Pb₂TeI₂ in P3̄m1, trigonal by ML-DFT-HSE06 -> predicted band gap 1.96 eV
Pb₂CoTeO₆ in R3̄, rhombohedral by ML-DFT-HSE06 -> predicted band gap 3.34 eV
Na6Ce2U3InBr24 in P-1 by ML-DFT-HSE06 -> predicted band gap 2.51 eV
Na₂Zr₃O₆(O₂) in P1̄, triclinic by ML-DFT-HSE06 -> predicted band gap 5.00 eV